Surrogate-model predictions.

* LaIr5Hg2 in I4/mmm: ML-DFT-LDA K0 156 GPa
* Nb8K3O21 in P63/mcm, hexagonal: ML-r2SCAN meta-GGA K0 139 GPa